All values below are estimates from a machine-learned model of what the named method would give, not calculations or measurements. Some random noise has been added.

In this work, the segregation energy (dopant energy at the best interface site minus that inside the semiconductor) for a substitutional Be atom at the interface that Si (001) forms with Er2Pt (relaxed from COD 1524412) (remark: an idealized interface) at the estimated r²SCAN level is about -1.56 eV.
Entry for interstitial Ag at the plane of contact between CuAl2 (relaxed from COD 9012196) and Si (001) (remark: an idealized interface): estimated r²SCAN bulk-to-interface segregation energy = -2.3 eV.
The bulk-to-interface segregation energy obtained with estimated r²SCAN for an interface between NiSi2 and Si (110) containing Na at an interstitial site (remark: an idealized interface) is about -0.63 eV.
Question: For the V3Ge/Ge (110) interface with H at an interstitial site (remark: an idealized interface), what is the dopant segregation energy (best interface site relative to the semiconductor interior, negative if the interface is preferred) in estimated r²SCAN? Answer: about -2.1 eV.
The segregation energy obtained with estimated r²SCAN for F at an interstitial site at an interface site in the HfGe/Ge (110) stack (remark: an idealized interface) is about -1.8 eV.
If you need the interfacial dopant segregation energy for BaSi6 on Si (001) with an interstitial Sc atom at the interface (remark: an idealized interface), estimated r²SCAN gives about -1.3 eV.
